Machine-learning estimates for materials that may not exist.

ML-r²SCAN run on CoLa7Cl12 [R-3] finished: r2SCAN Eg w/o SOC = 0.29 eV